Properties predicted by machine learning for real and hypothetical materials (not first-principles results)

When triclinic V3TaO8 in P1, No. 1 is calculated with ML-DFT-HSE06, the largest atomic moment is 1.39 μB. We ran ML-DFT-r2SCAN on MoRh2Ga in Pmmn and found that its interband ε2 (3 eV) is 25.2. When tetragonal Ca2Pb2LaLi3O8 in P4/mmm, No. 123 is calculated with ML-DFT-r2SCAN, the hydrostatic bulk modulus is 97 GPa. When monoclinic Si40H32Cl2O2 in C2, No. 5 is calculated with ML-r²SCAN with spin–orbit coupling, the r2SCAN gap with the coupling is 1.50 eV. We ran ML-DFT-r2SCAN on tetragonal ZrSc9Ga4Pt in P4/mmm, No. 123 and found that its rms Fermi velocity is 2.12 ×10⁵ m/s. We ran ML-r²SCAN+rVV10 on orthorhombic Pb3GeS4 in Pmm2, No. 25 and found that its bulk over shear modulus is 2.08. We ran ML-DFT-r2SCAN on hexagonal SrLuYO4 in P-6, No. 174 and found that its longitudinal sound speed is 5.62 km/s. When Zr9Al2As3PtSe7 in P1 is calculated with ML-DFT-r2SCAN, the permittivity at 633 nm (ε1) is 5.0.